Machine-learning estimates, not calculations

Task: estimate the surrogate r²SCAN+rVV10 result for Pna21 CdP2(010) on Fm-3m SrO(100).
Answer: work of separation 0.5 J/m²

Q: What does surrogate r²SCAN+rVV10 give for Pm3̄m HfIr₃(100) grown on I4̄m2 KGa₃(112) (remark: this method failed a lab check: work of separation)?
A: The work of separation is 3.7 J/m².

Q: What does surrogate r²SCAN+rVV10 give for Pm3̄n V₃Sn(100) grown on P6₃/mmc AuSn(101̄1)?
A: The work of separation is 2.6 J/m².

Q: What does surrogate r²SCAN+rVV10 give for Fd-3m C(110) on R-3m KLaO2(10-14)?
A: The work of separation is 0.6 J/m².

Task: estimate the surrogate r²SCAN+rVV10 result for Sr(001)/Sr-terminated SrVO₃(001) (remark: this method has passed no lab check, and failed one on pairs that react).
Answer: work of separation 0.9 J/m²

Q: What does surrogate r²SCAN+rVV10 give for Cu(111)/4H-type SiC(112̄0) (remark: this method failed its lab check)?
A: The work of separation is 2.7 J/m².

Q: What does surrogate r²SCAN+rVV10 give for Al₃Sc(111)/corundum-type In₂O₃(112̄0) (remark: this method failed a lab check: a work of adhesion's change between two substrates)?
A: The work of separation is 2.3 J/m².

Task: estimate the surrogate r²SCAN+rVV10 result for P3̄m1 Zr₅Te₆(112̄0) grown on P4/mbm YB₄(100).
Answer: work of separation 1.9 J/m²

Q: What does surrogate r²SCAN+rVV10 give for Pm3̄m ErMg(111) grown on C2/m Nb₂Se(100)?
A: The work of separation is 2.1 J/m².

Task: estimate the surrogate r²SCAN+rVV10 result for P6₃/mmc Ti₂GaC(0001) grown on Pm3̄m TbZn(110).
Answer: work of separation 3.3 J/m²

Task: estimate the surrogate r²SCAN+rVV10 result for Pm3̄n Mo₃Ga(100) grown on P4₂/nmc ZrO₂(001) (remark: this method failed a lab check: work of separation).
Answer: work of separation 1.9 J/m²

Task: estimate the surrogate r²SCAN+rVV10 result for Pm3̄n Mo₃Si(111) grown on Fm3̄m LaH₂(111).
Answer: work of separation 2.8 J/m²